Estimates for ideal, clean interfaces

[ML-r²SCAN+rVV10] P63/mmc Ta2AlC(0001) on P63/mmc Zn(0001): work of separation = 3.4 J m-2
[ML-r²SCAN+rVV10] lanthanum(001)/tantalum disilicide (0001) (remark: this method has passed no lab check, and failed one on pairs that react): work of separation = 2.8 J m-2